Approximate values from a learned model

CaY10Sn2 (space group Fmmm, orthorhombic) by ML-DFT-r2SCAN → formation energy from the elements -0.25 eV per atom